Machine-learning estimates, not calculations

Compound  System  Method  Remark  Transition level above valence band (+3/+2) [eV]
beta-SiC  F_C-O_C complex  ML-predicted HSE06  shallow levels aren't counted  1.25